These calculated values have been blurred a little, so none is exact

[approximate HSE06] 4H-SiC (P63mc), Cl on C's site next to a vacancy of C: triple donor level (3+/2+) above E_v = 1.13 eV